Estimates, from a fitted model

Each compound, then its ML-estimated thermal conductivity λ [W/(m K)]
Ca₅Sc₄Ge₂O₁₅ | 3.1
SrGe₂P₂ (P4₂mc) | 3.3
HgLi₂O₂ | 4.4
diphosphorus trisulfide | 2.9
KLi₂Ag₃H₂S₄ | 0.54
Sm₄Sb₂Te₃S₆ | 0.8
RbGdTi₂O₆ | 2.1
Sb₂PdS₆ | 4.6